Formula & Symmetry & Theory & Remark & Result \\
\hline
Mo dissolved in Al at 400 K & - & ML-r2SCAN & - & free energy of segregation to grain boundaries -0.36 eV \\
Sr3Al2P4 & Pnnm & ML-r2SCAN+rVV10 & - & hole mass 0.62 m_e \\
rhombohedral Bi (0001) contact to hexagonal MgTe (10-10) & - & ML-r2SCAN+rVV10 with HSE06 band edges & this method failed a lab check & electron barrier 1.70 eV \\
AlGaN2 (0001)/TiSb2 interface & - & ML-r2SCAN & - & interface energy 0.72 J/m² \\